Crystal	Space group	Theory	Result
ordered Sn$_{0.5}$Ge$_{0.5}$Se	R3m	ML-r2SCAN and r2SCAN+rVV10	ionic permittivity 10.8
CsC$_{2}$O$_{2}$	C2/m	ML-hybrid DFT (HSE06)	predicted least direct gap 4.08 eV
TeSe3O9	Cc	ML-DFT (r2SCAN)	highest polar longitudinal frequency 932 cm-1
Sr$_{3}$Ca$_{6}$PPd$_{2}$Se$_{2}$	Pmm2	ML-DFT (r2SCAN)	net moment 0.013 μB per atom